Estimated by a model fitted to DFT

## cubic SiC (space group F-43m), cobalt diffusing interstitially, 3C, 1+ charge state
surrogate DFT (r2SCAN) results
migration barrier: 2.77 eV

## hexagonal BeO (space group P63mc), palladium diffusing interstitially, wurtzite, neutral charge state
ML-predicted DFT (r2SCAN) results
migration barrier: 0.75 eV

## cubic Cu2O (space group Pn-3m), zirconium diffusing interstitially, cuprite, 4+ charge state
estimated DFT (r2SCAN) results
migration barrier: 0.99 eV

## monoclinic ZrO2 (space group P21/c), W on Zr's site next to interstitial Co
ML-hybrid DFT (HSE06) results
binding energy Eb (> 0 is attractive) for Fermi level at the conduction band minimum: 0.83 eV

## alpha-Al2O3, Y(Al)–Na(Al) center
ML-hybrid DFT (HSE06) results
binding energy Eb (> 0 is attractive) for (Na(Al)–Y(Al))^{•} from Na(Al)^{•} + Y(Al)^{×}: 0.49 eV

## low quartz (SiO2), Na(Si)–C(Si) center
surrogate hybrid DFT (HSE06) results
remark: shallow levels aren't counted
Ec − ε(+/2+): 7.32 eV

## monoclinic HfO2 (space group P21/c), Y(Hf)–In(Hf) center
ML-predicted hybrid DFT (HSE06) results
binding energy Eb (> 0 is attractive) for Fermi level in the middle of the gap: -0.15 eV

## wurtzite AlN (space group P63mc), Li on Al's site next to interstitial Na
ML-predicted hybrid DFT (HSE06) results
remark: shallow levels aren't counted
ε(-/0) − Ev: 1.21 eV

## hexagonal GeO2, Ni(i)–As(O) center
ML-hybrid DFT (HSE06) results
remark: shallow levels aren't counted
ε(2+/3+) − Ev: 0.97 eV

## rutile TiO2 (space group P42/mnm), Mg on Ti's site next to interstitial Li
ML-estimated hybrid DFT (HSE06) results
binding energy Eb (> 0 is attractive) for Fermi level at the host's own trapped hole's level: 0.24 eV

## Si-I, complex formed by vanadium in an interstitial position and a monovacancy
surrogate hybrid DFT (HSE06) results
binding energy Eb (> 0 is attractive) for (V(Si)–vanadium(i))′ from V(Si)′ + vanadium(i)^{×}: 3.01 eV

## HfZrO4 (space group Pc), N migration by the interstitial mechanism, ordered ferroelectric, charge -1
ML-DFT (r2SCAN) results
migration barrier: 0.87 eV

## A-type La2O3, W(La)–In(La) center
surrogate hybrid DFT (HSE06) results
binding energy Eb (> 0 is attractive) for (In(La)–W(La))^{×} from In(La)^{×} + W(La)^{×}: 0.23 eV

## C (space group Fd-3m), Be migration by the interstitial mechanism, diamond-cubic, charge +2
ML-hybrid DFT (HSE06) results
migration barrier: 1.34 eV

## periclase (MgO), Re(Mg)–N(O) center
surrogate hybrid DFT (HSE06) results
binding energy Eb (> 0 is attractive) for (N(O)–Re(Mg))^{•••} from N(O)^{×} + Re(Mg)^{•••}: 0.49 eV

## cubic GaP (space group F-43m), V(P)-mediated C(P) diffusion, zinc-blende, neutral charge state
ML-predicted DFT (r2SCAN) results
migration barrier: 2.62 eV

## 2H-WS2 (space group P63/mmc), Si(S)–Ga(W) center
ML-predicted hybrid DFT (HSE06) results
binding energy Eb (> 0 is attractive) for Fermi level at the valence band maximum: 1.08 eV

## zincblende InP (space group F-43m), Cd(In)–As(In) center
ML-predicted hybrid DFT (HSE06) results
binding energy Eb (> 0 is attractive) for (As(In)–Cd(In))′ from As(In)^{×} + Cd(In)′: 0.1 eV

## wurtzite ZnO, C(i)–Cl(O) center
estimated hybrid DFT (HSE06) results
binding energy Eb (> 0 is attractive) for neutral defects: -0.19 eV

## 2H-MoS2 (space group P63/mmc), Sn on Mo's site next to Ti on Mo's site
ML-predicted hybrid DFT (HSE06) results
remark: shallow levels aren't counted
Ec − ε(2-/-): 0.96 eV

## BN (space group F-43m), Lu on B's site next to Y on B's site
ML-hybrid DFT (HSE06) results
remark: shallow levels aren't counted
ε(-/0) − Ev: 5.76 eV

## alpha-Ge, Te(Ge)–In(Ge) center
estimated hybrid DFT (HSE06) results
binding energy Eb (> 0 is attractive) for Fermi level at the conduction band minimum: 0.89 eV

## bixbyite In2O3 (space group Ia-3), Cl on O's site next to S on O's site
ML-hybrid DFT (HSE06) results
binding energy Eb (> 0 is attractive) for neutral defects: 0.1 eV

## rhombohedral LaAlO3 (space group R-3c), Ti on La's site next to Y on La's site
ML-hybrid DFT (HSE06) results
binding energy Eb (> 0 is attractive) for (Ti(La)–Y(La))′ from Ti(La)′ + Y(La)^{×}: 0.04 eV

## monoclinic Ga2O3, Cl(i)–Mo(Ga) center
ML-hybrid DFT (HSE06) results
binding energy Eb (> 0 is attractive) for (Mo(Ga)–Cl(i))^{•} from Mo(Ga)^{•} + Cl(i)^{×}: 0.52 eV